Within ML-DFT-r2SCAN, the (10-1) surface of Sr2Mg(PO4)2 [C2/m] (from the bulk band edges) is found to have a VBM depth below vacuum of 6.91 eV. Within ML-DFT-r2SCAN, a (010) slab of ScTiSbO6 [Pbcn] (from the bulk band edges) is found to have a VBM depth below vacuum of 7.64 eV. A (010) slab of CuBiF3 [C2/m] (from the bulk band edges) was studied in ML-DFT-r2SCAN, where its VBM depth below vacuum equals 4.61 eV. Within ML-r2SCAN+rVV10, a (100) slab of lithium tetraiodoaluminate [Pnma] (from the bulk band edges) is found to have a VBM depth below vacuum of 6.75 eV. The (114) surface of Mg4Te3S [P-4m2] (from the bulk band edges) was studied in ML-DFT-HSE06, where its VBM depth below vacuum equals 6.29 eV. Within ML-DFT-r2SCAN, the (100) surface of RaLaCuS3 [Cmcm] (from the bulk band edges) is found to have a VBM depth below vacuum of 4.09 eV. Within ML-DFT-HSE06, a (101) slab of Cd2SiS4 [Pnma] (from the bulk band edges) is found to have a VBM depth below vacuum of 6.93 eV. The (10-1) surface of Na2Pb3Cl8 [C2/m] (from the bulk band edges) was studied in ML-r2SCAN+rVV10, where its VBM depth below vacuum equals 6.89 eV. Within ML-DFT-r2SCAN, a (110) slab of RaSn2O3 [C2/c] (from the bulk band edges) is found to have a VBM depth below vacuum of 3.98 eV. Within ML-DFT-r2SCAN, a (210) slab of lithium aluminum hydride [Pnma] (from the bulk band edges) is found to have a VBM depth below vacuum of 7.30 eV. Within ML-DFT-HSE06, a (210) slab of Ca3SC [Pm-3m] (from the bulk band edges) is found to have a VBM depth below vacuum of 2.87 eV. Within ML-DFT-HSE06, a (101) slab of C14H16O2Pd [C2221] (from the bulk band edges) is found to have a VBM depth below vacuum of 6.16 eV.